Estimates from a network trained on simulations.

With ML-r2SCAN+rVV10, we obtain for AgMg(110) on Pt-ended PtCoO₂(0001) (delafossite type) (remark: this method failed a lab check) a work of separation of 4.50 J m⁻².